Q: What does ML-r²SCAN give for Pd6Y3Sb (P21/m)?
A: The E<sub>f</sub> is -0.88 eV/atom.

Q: What does ML-r²SCAN+rVV10 with HSE06 band edges give for a Ti<sub>2</sub>AlC(0001) [P6<sub>3</sub>/mmc] contact on MgGeAs<sub>2</sub>(110) [I-42d] (remark: this method failed a lab check)?
A: The electron injection barrier is 0.52 eV.